| formula | theory | specific interface energy γ_i [J/m^2] |
|---|---|---|
| ZrGa on top of ZnTe(110) | ML-r2SCAN | 0.42 |
| HfMo2 on top of Ge(111) | ML-r2SCAN | 0.34 |
| Ru on top of O-terminated diamond(111) | ML-r2SCAN | -0.43 |
| HfRh3 on top of InGaP2(110) | ML-r2SCAN | -0.13 |